face-centered cubic palladium, dilute limit of Co doping | ML-r2SCAN | dissolution energy from the elemental solute -0.13 eV
Li$_2$ZnC$_6$Cu [P$\bar{6}$m2] | ML-r2SCAN | heat of formation -0.04 eV per atom
rhombohedral Al$_2$O$_3$(0001) covered by IrO$_2$(100), coincidence cell 3 | ML-r²SCAN+rVV10 with HSE06 band edges (remark: this method failed a lab check) | electron barrier height 5.58 eV
BaGeSi3O9 [P-6c2], Al on Si's site, in the growth that favours it most | ML-r²SCAN with HSE06 band edges (remark: further charges may be stable) | defect formation energy with E$_F$ halfway between the VBM and CBM 0.46 eV